Machine-learning estimates, not calculations

| crystal | space group | case | method | remark | result |
|---|---|---|---|---|---|
| ferroelectric orthorhombic HfO2 | - | Be-on-Hf substitution directly beside the Na-on-Hf substitution | ML-estimated HSE06 | shallow levels aren't counted | -1/-2 level relative to the VBM 1.7 eV |
| theta-Al2O3 | - | one Y atom in place of a host Al atom as a nearest neighbour of the Ca_Al substitutional defect | ML-estimated HSE06 | - | binding energy evaluated at the valence band's top 0.02 eV |
| rutile GeO2 | - | nearest-neighbor pair of a vacancy on the oxygen site and lutetium on the germanium site | surrogate HSE06 | - | defect-pair binding energy for Lu_Ge(0) + v_O(+2) → Lu_Ge–v_O(+2) 0.88 eV |
| wurtzite GaN | P63mc | vacant N site and Hf at a site normally held by Ga side by side | surrogate HSE06 | - | binding energy for Hf_Ga(+1) + v_N(0) → Hf_Ga–v_N(+1) 0.38 eV |
| 4H-SiC | - | Cl on C's site next to N on Si's site | ML-HSE06 | - | complex binding energy for total charge +2 3.54 eV |
| diamond | - | nearest-neighbour configuration of one Ge atom in place of a host C atom and a vacant C site | ML-HSE06 | - | binding energy of the complex formed via Ge_C(0) + v_C(0) → Ge_C–v_C(0) 6.32 eV |
| CdTe | F-43m | -1 state of P interstitial, zinc-blende | ML-estimated r2SCAN | - | migration barrier 0.71 eV |
| In0.5Ga0.5As, with In and Ga in alternate (001) planes (the real alloy is mostly random) | - | Be_In-Te_As complex | ML-HSE06 | - | binding energy for E_F pinned at mid-gap 0.45 eV |
| Ge-I | - | 1NN complex of Fe at a site normally held by Ge with an extra F atom between lattice sites | estimated HSE06 | - | binding energy of the complex formed via Fe_Ge(0) + F_i(-1) → Fe_Ge–F_i(-1) 0.32 eV |
| orthorhombic NiSi | - | B substituting Ni and migrating via a Ni vacancy | estimated r2SCAN | - | migration barrier 1.85 eV |
| zinc-blende InP | - | Be-on-In substitution adjacent to the Ga_P substitutional defect | estimated HSE06 | - | binding energy (positive if they attract) (Be_In(-1) + Ga_P(+2) → Be_In–Ga_P(+1)) 1.33 eV |
| wurtzite AlN | - | Mn_Al-Na_i complex | ML-predicted HSE06 | - | neutral binding energy 4.18 eV |
| wurtzite ZnO | - | Na on Zn's site next to Na on Zn's site | ML-predicted HSE06 | - | binding energy (attraction positive) for Na_Zn(-1) + Na_Zn(-1) → Na_Zn–Na_Zn(-2) -0.56 eV |
| wurtzite BeO | - | Hf-on-Be substitution paired with the F_i defect at nearest-neighbour distance | ML-HSE06 | shallow levels aren't counted | (+2/+1) level measured from the valence band maximum 0.56 eV |
| anatase TiO2 | - | K on Ti's site next to interstitial Co | ML-predicted HSE06 | shallow levels aren't counted | transition level above valence band (-1/-2) 3.11 eV |
| hafnon, HfSiO4 | - | vacant hafnium site beside yttrium at a silicon site | ML-predicted HSE06 | shallow levels aren't counted | thermodynamic charge transition level (-1/-2) from the valence band 2.12 eV |
| β-Si3N4 | - | nearest-neighbour pair of the Zn_Si substitutional defect and Ti substituting for Si | ML-predicted HSE06 | shallow levels aren't counted | ε(0/-1) − E_V 0.8 eV |
| cuprite Cu2O | - | K_Cu-Sc_Cu pair | surrogate HSE06 | - | energy gain upon K_Cu(0) + Sc_Cu(+2) → K_Cu–Sc_Cu(+2) 0.2 eV |
| zinc-blende GaP | F-43m | F interstitial and Se on the P sublattice side by side | ML-estimated HSE06 | - | energy lowering upon pairing, Se_P(+1) + F_i(-1) → Se_P–F_i(0) 0.52 eV |
| alpha-quartz SiO2 | - | C on O's site next to interstitial Li | surrogate HSE06 | shallow levels aren't counted | (0/-1) level measured from the valence band maximum 4.35 eV |
| CaF2 | Fm-3m | Ag_Ca-C_F complex | ML-predicted HSE06 | shallow levels aren't counted | thermodynamic +5/+4 level above the valence band 0.19 eV |
| hexagonal La2O3 | - | F_O-Re_La complex | surrogate HSE06 | shallow levels aren't counted | energy of the -2/-3 transition below the conduction band bottom 0.41 eV |
| SnO2 | P42/mnm | migration of interstitial arsenic, rutile, charge +1 | surrogate r2SCAN | - | migration barrier 0.75 eV |
| molybdenite (MoS2) | P63/mmc | nearest-neighbor pair of a vacancy on the Mo site and an Y atom occupying a Mo site | ML-predicted HSE06 | shallow levels aren't counted | -1/-2 level below the conduction band minimum 0.83 eV |